Mn₄Li₄Rb₃CsTe₈ (P1̄, no. 2), neutral missing manganese atom, Mn-rich regime; ML-r²SCAN+rVV10; formation energy 2.04 eV
SeS₇F₄₈ (Im3̄m, no. 229); ML-r²SCAN, with HSE06's ε∞; static dielectric constant 3.91
B₂Cu₂O₅ (C2/m, no. 12); ML-r2SCAN (remark: without LO-TO splitting); highest zone-center phonon 1442 cm⁻¹
amorphous Ge-Se-Sb (39 at.% Se and 12 at.% Sb, balance Ge); ML-r²SCAN+D3 (remark: a learned potential made the glass); formation energy -0.05 eV/atom
MgGaKTe₃ (P2₁/m, no. 11); ML-r²SCAN+rVV10; formation energy -0.86 eV per atom
crystalline SrNb gate electrode on a-ZrO₂; ML-r2SCAN (remark: a learned potential made the glass); unrelaxed work of separation 3.42 J/m²
TlPb₅Rb₆Br₁₈ (P1, no. 1); ML-r2SCAN; electronic permittivity by r2SCAN 4.22
PtCoO₂ (0001) on trigonal Si₃N₄ (101̄0); ML-r²SCAN+rVV10 with HSE06 band edges (remark: this method failed a lab check); electron barrier 4.36 eV